SnCa4Te5 [No. 79], for T = 300 K by ML-DFT (r2SCAN) => phonon thermal diffusivity D_ph 2.75 mm²/s
Al3Rb5O2 [No. 167], for T = 300 K by ML-r2SCAN+rVV10 => phonon thermal diffusivity D_ph 0.55 mm²/s
CoCa3ON2 [No. 123], for T = 300 K by ML-DFT (r2SCAN) => phonon thermal diffusivity D_ph 4.4 mm²/s
TbKSiSe4 [No. 4], for T = 300 K by ML-r2SCAN+rVV10 => phonon thermal diffusivity D_ph 0.58 mm²/s
Fe3Y3O5F8 [No. 13], for T = 300 K by ML-DFT (r2SCAN) => phonon thermal diffusivity D_ph 1.11 mm²/s
Tl2CaO4 [No. 62], for T = 300 K by ML-DFT (r2SCAN) => phonon thermal diffusivity D_ph 0.73 mm²/s
ErTlTe2 [No. 166], for T = 300 K by ML-r2SCAN+rVV10 => phonon thermal diffusivity D_ph 1.07 mm²/s
MoPd2O6 [No. 2], for T = 300 K by ML-r2SCAN+rVV10 => phonon thermal diffusivity D_ph 3.75 mm²/s
Co2Cu3SrSb2O12 [No. 201], for T = 300 K by ML-r2SCAN+U => phonon thermal diffusivity D_ph 2.98 mm²/s
SrCaTi2N4 [P4mm], at 300 K by ML-DFT (r2SCAN) => phonon thermal diffusivity D_ph 2.24 mm²/s
MnCdSrF6 [No. 149], for T = 300 K by ML-r2SCAN+U => phonon thermal diffusivity D_ph 1.07 mm²/s
TiCo2P2O8 [No. 14], for T = 300 K by ML-r2SCAN+U => phonon thermal diffusivity D_ph 2.41 mm²/s
MnCa2Se3 [No. 193], for T = 300 K by ML-DFT (r2SCAN) => phonon thermal diffusivity D_ph 1.32 mm²/s
PtSiAs [No. 61], for T = 300 K by ML-DFT (r2SCAN) => phonon thermal diffusivity D_ph 9.4 mm²/s
ZnPbTeO6 [No. 150], for T = 300 K by ML-DFT (r2SCAN) => phonon thermal diffusivity D_ph 1.73 mm²/s
Ba6YTlB6O18 [No. 148], for T = 300 K by ML-DFT (r2SCAN) => phonon thermal diffusivity D_ph 0.75 mm²/s
SnSr4S5 [No. 79], for T = 300 K by ML-DFT (r2SCAN) => phonon thermal diffusivity D_ph 1.62 mm²/s
InNa3P2 [No. 14], for T = 300 K by ML-DFT (r2SCAN) => phonon thermal diffusivity D_ph 0.58 mm²/s
ReGa6O12 [No. 148], for T = 300 K by ML-DFT (r2SCAN) => phonon thermal diffusivity D_ph 0.91 mm²/s
Au2BaF8 [No. 14], for T = 300 K by ML-DFT (r2SCAN) => phonon thermal diffusivity D_ph 0.357 mm²/s
Sn3Zn2O8 [No. 212], for T = 300 K by ML-DFT (r2SCAN) => phonon thermal diffusivity D_ph 4.5 mm²/s
Hg2As2O7 [Pnma], at 300 K by ML-DFT (r2SCAN) => phonon thermal diffusivity D_ph 0.54 mm²/s
ScWN3 [Ama2], at 300 K by ML-DFT (r2SCAN) => phonon thermal diffusivity D_ph 3.9 mm²/s
RuSe2O6 [No. 14], for T = 300 K by ML-DFT (r2SCAN) => phonon thermal diffusivity D_ph 3.05 mm²/s
RhRaBa3O6 [No. 167], for T = 300 K by ML-DFT (r2SCAN) => phonon thermal diffusivity D_ph 1.32 mm²/s
Mn3Mg2O8 [No. 31], for T = 300 K by ML-r2SCAN+U => phonon thermal diffusivity D_ph 6.3 mm²/s
Nb2FeMgSi2 [I-42d], at 300 K by ML-DFT (r2SCAN) => phonon thermal diffusivity D_ph 6.2 mm²/s
Si3S [No. 115], for T = 300 K by ML-DFT (r2SCAN) => phonon thermal diffusivity D_ph 20.7 mm²/s
SnCu2GaCdTe2Se3 [No. 3], for T = 300 K by ML-r2SCAN+rVV10 => phonon thermal diffusivity D_ph 1.89 mm²/s
Al2Ca5P6 [No. 55], for T = 300 K by ML-DFT (r2SCAN) => phonon thermal diffusivity D_ph 2.74 mm²/s
CaFe10O16 [Fddd], at 300 K by ML-DFT (r2SCAN) => phonon thermal diffusivity D_ph 1.56 mm²/s
LaRbP4O12 [No. 15], for T = 300 K by ML-DFT (r2SCAN) => phonon thermal diffusivity D_ph 0.62 mm²/s